Pd2Pt2Au3 in C2/m; ML-r²SCAN; unscreened free-carrier plasma energy ħω_p 4.79 eV
RhPdAl2 in P4/mmm; ML-r²SCAN; unscreened free-carrier plasma energy ħω_p 6.18 eV